Surrogate-model predictions

Within ML-estimated r2SCAN+rVV10, orthorhombic Sr3GeO(010) with a TiSi2(010) (Cmcm) overlayer (remark: this method failed a lab check: work of separation) is found to have an interfacial work of separation of 1.5 J/m^2.
cubic InP(111)A with a cubic FeNi3(111) overlayer was studied in ML-estimated r2SCAN+rVV10 (remark: this method failed a lab check: work of separation), where its interfacial work of separation equals 2.6 J/m^2.
Within ML-estimated r2SCAN+rVV10, I41/amd WB(001) on P42/mnm IrO2(110) is found to have an interfacial work of separation of 2.8 J/m^2.
Within ML-estimated r2SCAN+rVV10, orthorhombic Ag3Sn(100) with a bcc Nb(110) overlayer is found to have an interfacial work of separation of 3.2 J/m^2.
rhombohedral BaTiF6(01-12) with a cubic ScAl3(110) overlayer was studied in ML-estimated r2SCAN+rVV10 (remark: this method failed a lab check: work of separation), where its interfacial work of separation equals 0.9 J/m^2.
cubic YPd3(111) with a rhombohedral Bi(01-12) overlayer was studied in ML-estimated r2SCAN+rVV10, where its interfacial work of separation equals 1.9 J/m^2.
Within ML-estimated r2SCAN+rVV10, cubic MgRh2O4(100) with an orthorhombic Sr2In2O5(100) overlayer is found to have an interfacial work of separation of 3.2 J/m^2.
Within ML-estimated r2SCAN+rVV10, Cmcm Hf3AlN(021) on P-421m BaS3(100) (remark: this method failed a lab check: work of separation) is found to have an interfacial work of separation of 3.5 J/m^2.
cubic LaNi2(111) with a cubic MgAu(111) overlayer was studied in ML-estimated r2SCAN+rVV10, where its interfacial work of separation equals 2.3 J/m^2.
aragonite-type LaBO3(101) with an orthorhombic Ca3VN3(100) overlayer was studied in ML-estimated r2SCAN+rVV10, where its interfacial work of separation equals 1.1 J/m^2.
Within ML-estimated r2SCAN+rVV10, cubic MgAg(110) with a fcc Rh(111) overlayer is found to have an interfacial work of separation of 3.5 J/m^2.
Within ML-estimated r2SCAN+rVV10, monoclinic MgWO4(010) with a tetragonal HfH2(112) overlayer (remark: this method failed a lab check: work of separation) is found to have an interfacial work of separation of 1.6 J/m^2.